Surrogate-model predictions

At the ML-predicted r²SCAN+rVV10 level, hexagonal GaN(11-20) with a hcp Tl(10-10) overlayer (remark: this method failed a lab check: work of separation) shows a work of separation of 0.91 J/m². According to ML-predicted r²SCAN+rVV10, rhombohedral NaTmS2(10-14) with a zinc-blende BeTe(110) overlayer has a work of separation of 0.4 J/m². At the ML-predicted r²SCAN+rVV10 level, Im-3m Li(100) on R-3m AgScO2(11-20) (remark: this method failed a lab check: work of separation) shows a work of separation of 1.72 J/m². According to ML-predicted r²SCAN+rVV10, α2-Ti3Al(0001) with a monoclinic MoO2(100) overlayer has a work of separation of 3.84 J/m². According to ML-predicted r²SCAN+rVV10, cubic LaMg(100) with a hexagonal Be(10-11) overlayer has a work of separation of 2.55 J/m². At the ML-predicted r²SCAN+rVV10 level, I41/amd YSi2(001) on Pm-3m ThTe(111) shows a work of separation of 2.15 J/m². According to ML-predicted r²SCAN+rVV10, hexagonal PtSb(10-10) with a hexagonal VB2(10-11) overlayer has a work of separation of 1.37 J/m². At the ML-predicted r²SCAN+rVV10 level, P4/mcc TaTe4(100) on I4/mmm ZrH2(101) shows a work of separation of 0.95 J/m². According to ML-predicted r²SCAN+rVV10, D022 NbGa3(101) with a hexagonal Ru(10-11) overlayer has a work of separation of 4.52 J/m². According to ML-predicted r²SCAN+rVV10, rhombohedral SrZrN2(10-14) with a L12 ThRh3(110) overlayer (remark: this method failed a lab check: work of separation) has a work of separation of 2.24 J/m². According to ML-predicted r²SCAN+rVV10, rhombohedral Pt2Te3(0001) with a cubic FeNi3(110) overlayer has a work of separation of 1.97 J/m². According to ML-predicted r²SCAN+rVV10, Pbcn V2C(010) on I41/a BaAu2O4(110) (remark: this method failed a lab check: work of separation) has a work of separation of 4.27 J/m².